Estimates, from a fitted model

For each compound: ML-estimated Debye temperature θ_D [K]; ML-estimated enthalpy of formation ΔH_f [eV per atom]; ML-estimated bulk modulus [GPa]; ML-estimated thermal conductivity λ [W/(cm K)]; ML-estimated Young's modulus E [gigapascals]
Cs₇Zn₂Ga₂Br₁₇: 122 -1.66 13.1 0.00368 16
Y₃Si₆NiPt: 409 -0.86 119 0.145 170
Ba0.85Ir4As11.04P0.96: 313 -0.54 136 0.0433 180
Ba₂MgSe₃: 215 -2.05 41.5 0.0122 56
NaCa₃Re₄O₁₂: 459 -2.27 166 0.0316 200
Rb2Nb3VSeO19: 281 -1.78 33.3 0.0120 46
LaPt3Ge: 229 -0.96 140 0.120 140
Hf₂FeCoSb₂: 310 -0.59 139 0.096 180